Estimated by a model fitted to DFT

I41md NbP(001) on Fm-3m Co2MnAl(110) by surrogate r²SCAN+rVV10 → work of separation 4.2 J m⁻²
orthorhombic NiB(010) deposited on hexagonal MoN(10-11) by surrogate r²SCAN+rVV10 → work of separation 2.78 J m⁻²
hexagonal YGa2(10-11) deposited on hexagonal SrP(10-10) by surrogate r²SCAN+rVV10 (remark: this method failed a lab check: work of separation) → work of separation 1.52 J m⁻²
cubic NbRh3(100) deposited on hexagonal Ti2AlC(0001) by surrogate r²SCAN+rVV10 → work of separation 5.73 J m⁻²